Values estimated by a neural network for known or invented materials (not first-principles results):

| compound | space group | method | bulk modulus [GPa] |
|---|---|---|---|
| Cu₃La₂Sr | Fm-3m, cubic | ML-r2SCAN meta-GGA | 46 |